ML estimates (not first-principles results):

We ran ML-r2SCAN on the B2LiN3Sr(11-22) surface (P63/mmc) and found that its ionization potential (IP) is 3.45 eV.
We ran ML-r2SCAN on As2CoFe (Cm) and found that its incompressibility is 99 GPa.
We ran ML-r2SCAN+rVV10 on the (110) surface of MnPdS4 (Imma) and found that its ionization potential (IP) is 5.86 eV.
When MoO22Pb2Si6Zn3 (R3) is calculated with ML-r2SCAN, the incompressibility is 77 GPa.
When the HgxMg1−xTe (x = 0.5)/InxAl1−xSb (x = 0.4375) heterojunction, pseudomorphic on GaSb(001) is calculated with ML-HSE06 + spin-orbit coupling (remark: this method failed a lab check), the band offset CBM(second layer) − CBM(first layer) is 0.53 eV.
We ran ML-r2SCAN on F32Hg7PbPd8 (C2/c) and found that its electron band mass is 1.91 m_e.
We ran ML-r2SCAN+rVV10 on the ClHgISe(010) surface (Pmma) and found that its surface energy per unit area is 0.20 J m⁻².
When ordered Rb0.5Li0.5PO3 (Fdd2) is calculated with ML-HSE06, the predicted band-gap energy is 7.28 eV.
We ran ML-r2SCAN+rVV10 on a-Sr0.97Li0.03O0.985 (remark: a learned potential made the glass) and found that its E is 49.7 GPa.
When BaCaHgSe5Sr2 (Pmc21) (temperature: 300) is calculated with ML-r2SCAN+rVV10, the direction-averaged phonon thermal conductivity of the isotopically pure crystal at 300 K from the Boltzmann transport equation with r2SCAN is 1.12 W/mK.
When the Li2MnTi(10-10) surface (P-3m1) is calculated with ML-r2SCAN, the surface energy per unit area is 0.87 J m⁻².
We ran ML-r2SCAN+rVV10 on P-3m1 MgBr2(0001) on P21/m Bi2In4S9(001) (remark: this method failed a lab check) and found that its work of interfacial separation is 0.20 J m⁻².